Neural-network predictions for known or invented materials:

Calculations on SrZrO3/YSc0.75In0.25O3 on PbSnO3(001) with an ML model of a dielectric-dependent hybrid+SOC (remark: this method failed a lab check) yield a conduction band discontinuity ΔEc (positive if higher in YSc0.75In0.25O3) of 1.00 eV.
With an ML model of a dielectric-dependent hybrid+SOC, we obtain for the interface of β-AlInxGa1−xO3 (x = 0.5) with β-(AlxIn1−x)2O3 (x = 0.75) on β-Al0.75Ga1.25O3(−201) (remark: this method failed a lab check) a conduction band discontinuity ΔEc (positive if higher in β-Al1.5In0.5O3) of 0.74 eV.
Calculations on the interface of SrHfxTi1−xO3 (x = 0.5) with strontium stannate on SrTiO3(001) with an ML model of a dielectric-dependent hybrid+SOC (remark: this method failed a lab check) yield a conduction band discontinuity ΔEc (positive if higher in SrSnO3) of -0.64 eV.
With an ML model of a dielectric-dependent hybrid+SOC, we obtain for the interface of Ba0.5Sr0.5Ti0.5Ge0.5O3 with NaxAg1−xTaO3 (x = 0.5) on BaTi0.5Ge0.5O3(001) (remark: this method failed a lab check) a conduction band discontinuity ΔEc (positive if higher in Na0.5Ag0.5TaO3) of -0.66 eV.
With an ML model of a dielectric-dependent hybrid+SOC, we obtain for the interface of LaAlxY1−xO3 (x = 0.75) with BaxCa1−xTiO3 (x = 0.5) on NdGaO3(001) (remark: this method failed a lab check) a conduction band discontinuity ΔEc (positive if higher in Ba0.5Ca0.5TiO3) of -2.70 eV.
With an ML model of a dielectric-dependent hybrid+SOC, we obtain for the interface of calcium hafnate with KTaxNb1−xO3 (x = 0.5) on PbHfO3(001) (remark: this method failed a lab check) a conduction band discontinuity ΔEc (positive if higher in KTa0.5Nb0.5O3) of -2.94 eV.
Calculations on the interface of BaHfxGe1−xO3 (x = 0.75) with SrxPb1−xSnO3 (x = 0.5) on BiSc0.75In0.25O3(001) with an ML model of a dielectric-dependent hybrid+SOC (remark: this method failed a lab check) yield a conduction band discontinuity ΔEc (positive if higher in Sr0.5Pb0.5SnO3) of -1.98 eV.
With an ML model of a dielectric-dependent hybrid+SOC, we obtain for Ca0.5Pb0.5HfO3/LaScO3 on KTaO3(001) (remark: this method failed a lab check) a conduction band discontinuity ΔEc (positive if higher in LaScO3) of 0.82 eV.
With an ML model of a dielectric-dependent hybrid+SOC, we obtain for the interface of β-(AlxGa1−x)2O3 (x = 0.125) with β-Al0.75In0.5Ga0.75O3 on β-Al1.25In0.5Ga0.25O3(001) (remark: this method failed a lab check) a conduction band discontinuity ΔEc (positive if higher in β-Al0.75In0.5Ga0.75O3) of -0.10 eV.
Calculations on the interface of BiAlO3 with sodium tantalate on KNb0.5Sb0.5O3(001) with an ML model of a dielectric-dependent hybrid+SOC (remark: this method failed a lab check) yield a conduction band discontinuity ΔEc (positive if higher in NaTaO3) of 0.75 eV.
Calculations on β-Ga2O3/β-Al1.5In0.5O3 on β-Al1.25In0.5Ga0.25O3(001) with an ML model of a dielectric-dependent hybrid+SOC (remark: this method failed a lab check) yield a conduction band discontinuity ΔEc (positive if higher in β-Al1.5In0.5O3) of 0.81 eV.
Calculations on the interface of K0.5Na0.5Ta0.5Nb0.5O3 with SrSnxTi1−xO3 (x = 0.75) on Ba0.5Sr0.5TiO3(001) with an ML model of a dielectric-dependent hybrid+SOC (remark: this method failed a lab check) yield a conduction band discontinuity ΔEc (positive if higher in SrSn0.75Ti0.25O3) of 1.57 eV.